Estimated by a model fitted to DFT

C-type yttrium(III) oxide, (Zr_Y + K_i) complex / ML-predicted HSE06 hybrid DFT (remark: shallow levels aren't counted) / transition level below conduction band (+2/+1) 0.85 eV
silicon carbide (F-43m, no. 216), Mg interstitial migration, 3C, neutral charge state / ML-predicted r2SCAN meta-GGA / migration barrier 1.98 eV